Surrogate-model predictions

We ran estimated HSE06 on the Ni_i defect directly beside Pt substituting for Si in silicon and found that its binding energy of the pair in charge state +1 is 0.39 eV.
We ran ML-r2SCAN on O_Nb + V_Nb complex in Nb (bcc) and found that its migration enthalpy is 1.07 eV.
When the first-neighbour pair formed by interstitial Fe and the La-on-Ga substitution in zinc-blende GaSb is calculated with ML-estimated HSE06, the energy released by the reaction La_Ga(0) + Fe_i(+1) → La_Ga–Fe_i(+1) is 0.15 eV.
We ran ML-HSE06 on interstitial K next to interstitial Li in diamond-cubic Ge and found that its complex binding energy, K_i(+1) + Li_i(+1) → K_i–Li_i(+2) is -0.16 eV.
When the -1 state of Bi atom at an interstitial site in orthorhombic YF3 is calculated with estimated r2SCAN, the hopping barrier for long-range diffusion is 0.83 eV.
When one N atom in place of a host As atom immediately neighbouring a single Cd atom replacing Ga in zinc-blende GaAs is calculated with ML-HSE06, the energy released by the reaction Cd_Ga(-1) + N_As(0) → Cd_Ga–N_As(-1) is 0.49 eV.
We ran ML-estimated HSE06 on the first-neighbour pair formed by Zn occupying one B site and O occupying one N site in h-BN (remark: shallow levels aren't counted) and found that its ε(+1/0) − E_V is 0.38 eV.
We ran ML-predicted HSE06 on the nearest-neighbour configuration of an interstitial Fe atom and Ti on the Al sublattice in rhombohedral LaAlO3 (remark: shallow levels aren't counted) and found that its thermodynamic charge transition level (+5/+4) from the valence band is 0.33 eV.
When B_Ti + V_Ti complex in TiSi2 (C54) is calculated with ML-estimated r2SCAN, the migration barrier is 3.24 eV.
We ran ML-estimated HSE06 on Cu substituting for Ge in the first coordination shell of interstitial Fe in α-quartz GeO2 (P3121) (remark: shallow levels aren't counted) and found that its 0/-1 thermodynamic level (from VBM) is 3.21 eV.
When Ta on In's site next to interstitial O in bixbyite In2O3 (Ia-3) is calculated with estimated HSE06, the binding energy for E_F pinned at the host's own trapped hole's level is -0.84 eV.
We ran ML-estimated r2SCAN on Ti_i^+4 in wurtzite AlN and found that its activation energy for migration is 2.13 eV.
We ran ML-predicted HSE06 on a vacancy of O next to interstitial K in Hf0.5Zr0.5O2 in hafnia's polar orthorhombic form, with Hf and Zr in alternate (001) planes (remark: shallow levels aren't counted) and found that its ε(-1/-2) above the valence band maximum is 5.48 eV.
When C in place of one Si atom next to In substituting for Hf in hafnon (HfSiO4) is calculated with surrogate HSE06, the binding energy with pair and constituents neutral is 1.16 eV.
When silicon replacing an oxygen atom beside beryllium replacing an aluminum atom in alpha-Al2O3 (R-3c) is calculated with ML-estimated HSE06 (remark: shallow levels aren't counted), the transition level above valence band (+1/-1) is 3.88 eV.
We ran ML-estimated HSE06 on the Na_B substitutional defect directly beside one Ge atom in place of a host B atom in cubic BAs and found that its energy gain upon Ge_B(+1) + Na_B(-2) → Ge_B–Na_B(-1) is 0.7 eV.